# Surrogate-model predictions (not calculations)

an ML model of the study of adsorption in HSE06+D4 (starting from r2SCAN's structures) run on (100)-oriented dimagnesium diphosphate surface (P21/c) finished: HSE06+D4 adsorption energy of fluorine = 1.9 eV
an ML model of the study of adsorption in HSE06+D4 (starting from r2SCAN's structures) run on (021)-oriented EuBa2O4 surface (Cmmm) finished: HSE06-D4 adsorption energy of OH = 0.6 eV